Estimates, from a fitted model

entry: Al0.12Ga0.38La0.125In0.375As | ML-estimated high-frequency dielectric constant | 13